At the ML-r²SCAN with hybrid band edges level, amorphous Zr0.8Dy0.2O1.9 on 4H-SiC (remark: a learned potential made the glass; this method failed a lab check; 4f levels left out) shows an Ec(Zr0.8Dy0.2O1.9) - Ec(4H-SiC) of 0.29 eV.

According to ML-DFT-r2SCAN, Cs2Cd3SnSe6 (C2/c) has an electronic contribution to the dielectric constant of 5.18.